Surrogate-model predictions for real and hypothetical materials (not simulated directly):

[ML-DFT-r2SCAN] CaCuPdF6 [P42nm]: mh* (ab plane) = 6.1 mₑ
[ML-r2SCAN+rVV10] MgBe₃Se₄ [P4₂/mnm], at 300 K: heat-capacity-weighted anharmonic linewidth-to-frequency ratio in percent = 0.55
[ML-DFT-r2SCAN] Ti₂Ir₉Pt [P4/mmm]: Re εr at 633 nm wavelength = -3.0
[ML-DFT-r2SCAN] BaZnCu (112̄2) [P6₃/m]: scalar surface stress ½ Tr f (positive if tensile) = 0.28 N/m